Rough figures, taken from calculations and perturbed at random

Si occupying one Al site adjacent to Hf on the Al sublattice in corundum (Al2O3) was studied in approximate HSE06 (remark: Hf_Al–Si_Al(-4) can rearrange into a lower defect; some electrons of Hf_Al–Si_Al(-4) may be the host's own), where its ε(-2/-4) − E_V equals 7.77 eV.